Estimates for ideal, clean interfaces

Formula & Method & Remark & Work of separation [J/m²] \\
\hline
Gd$_{2}$BiO$_{2}$ (101)/NbIr (110) stack & surrogate r2SCAN+rVV10 & - & 2.6 \\
Ta (110)/HfSiO$_{4}$ (101) stack & surrogate r2SCAN+rVV10 & this method failed a lab check: work of separation & 2 \\
P-3m1 Zr5Te6(10-10) on Fm-3m SrF2(111) & surrogate r2SCAN+rVV10 & this method failed a lab check: work of separation & 0.6 \\
CuZn (110) on a KBr (110) substrate & surrogate r2SCAN+rVV10 & this method failed a lab check: a work of adhesion's change between two substrates & 0.4 \\